Surrogate-model predictions for materials that may not exist (not first-principles results):

Formula & Space group & System & Method & Remark & Result \\
\hline
Ta2Se on GaSb(110) & - & - & ML-r2SCAN with HSE06 band edges & this method failed a lab check & n-type Schottky barrier 0.40 eV \\
SrIr2In5 & P-6m2 & - & ML-r2SCAN & - & unscreened plasma frequency 4.31 eV \\
CaAl12In3Ga3Pd21 & P2/m & (100) surface & an ML model of the study of adsorption in HSE06+D4 (starting from r2SCAN's structures) & - & H adsorption energy (HSE06+D4) -0.29 eV \\
Hg in Ag at 600 K & - & - & ML-r2SCAN & - & grain boundary segregation free energy -0.13 eV \\
CdTe–Cd$_{0.25}$Mg$_{0.75}$Se$_{0.25}$Te$_{0.75}$ heterointerface, (001) orientation, at the in-plane lattice constant of CdTe & - & - & ML-HSE06+SOC & this method failed a lab check & conduction band lineup (Cd$_{0.25}$Mg$_{0.75}$Se$_{0.25}$Te$_{0.75}$ measured from CdTe) 0.47 eV \\
a-Hf$_{0.82}$Zr$_{0.18}$O$_{1.24}$N$_{0.507}$ & - & - & ML-r2SCAN+rVV10 & a learned potential made the glass & formation energy -3.10 eV atom⁻¹ \\
A-type Nd$_{2}$O$_{3}$(01$\bar{1}$1)/tetragonal SnO$_{2}$(101) interface & - & - & ML-r2SCAN+rVV10 & this method failed a lab check & ideal work of separation (W$_{sep}$) 1.90 J/m2 \\
a-SiO$_{2}$–crystalline YN interface & - & - & ML-r2SCAN & a learned potential made the glass & rigid work of separation 1.68 J/m2 \\
In0.0625Al0.5625Ga0.375N/Al0.0625Ga0.9375N on Al0.625Ga0.375N(10−10) & - & - & ML-HSE06+SOC & this method failed a lab check & conduction band lineup (Al$_{0.0625}$Ga$_{0.9375}$N measured from In$_{0.0625}$Al$_{0.5625}$Ga$_{0.375}$N) -0.31 eV \\
Li3Nd3Gd6Si3Te7S14 & P63 & at 300 K & ML-r2SCAN & - & isotopically pure lattice thermal conductivity 1.05 W m-1 K-1 \\
AgF$_{6}$Li$_{2}$Nb$_{6}$Te$_{12}$ & P4$_{2}$/nnm, tetragonal & - & ML-r2SCAN & - & predicted band gap E$_{g}$ 0.00 eV \\
Cs2Ga2SbC3 & Pna21 & temperature: 300 & ML-r2SCAN & - & isotope-pure κ$_{ph}$ at T = 300 K, averaged over directions (BTE, r2SCAN) 1.53 W m-1 K-1 \\